Machine-learning estimates, not calculations

ML-r2SCAN+rVV10 predicts that the hexagonal SrAg₅(0001)/rhombohedral Al₂O₃(0001) interface (remark: this method failed a lab check: work of separation) has a work per unit area to separate the interface into two free surfaces of 1.69 J/m².